{"formula": "Be2Si5O12", "sg": "C2, #5", "xc": "ML-r2SCAN meta-GGA", "electronic permittivity": 2.36}
{"formula": "Mg6Si4C4O7", "sg": "P-3m1", "xc": "ML-HSE06, on the structure from r2SCAN+U", "electronic permittivity": 4.08}
{"formula": "Li3YNbH3O7", "sg": "P63/m", "xc": "ML-r2SCAN meta-GGA", "electronic permittivity": 3.09}
{"formula": "V2Fr3Cl9", "sg": "P63/mmc, #194", "xc": "ML-r2SCAN+U+rVV10 and HSE06", "electronic permittivity": 3.02}